Rough figures, taken from calculations and perturbed at random.

For N on O's site in HfO2 (Pca21) (remark: the host may rearrange around N_O(+5); N_O(+5) may not be converged), the metastable transition level above valence band (+5/+4) expected from approximate DFT-r2SCAN is 0.17 eV.
Estimated metastable transition level above valence band (-3/-4) for C on Al's site next to Mg on Al's site in alpha-Al2O3 (R-3c) (remark: C_Al–Mg_Al(-4) has rearranged away from the named sites; the host may rearrange around C_Al–Mg_Al(-4); C_Al–Mg_Al(-4) may not be converged) (approximate DFT-r2SCAN): 5.5 eV.
Turning to H at an interstitial site paired with a missing La atom (Hᵢ–v_La) in A-La₂O₃, the approximate DFT-r2SCAN metastable transition level above valence band (-1/-2) amounts to 0.47 eV.
Density functional theory with approximate DFT-HSE06 puts the metastable transition level above valence band (0/-1) for a Si-for-Hf substitution paired with a S-for-O substitution (SiHf–SO) in monoclinic HfO₂ (#14) (remark: a level of S_O–Si_Hf may be missing) at about 5.6 eV.
